Machine-learning estimates (not first-principles results).

When La<sub>3</sub>Rh<sub>2</sub>Al<sub>7</sub> (R-3m) is calculated with ML-r²SCAN, the C<sub>13</sub> is 59 GPa. When MgSc<sub>2</sub>HfO<sub>6</sub> (R3) is calculated with ML-r²SCAN, the C<sub>13</sub> is 101 GPa.